At 300 K, S4SiZr has an ML-estimated elastic constant C33 of 102 GPa.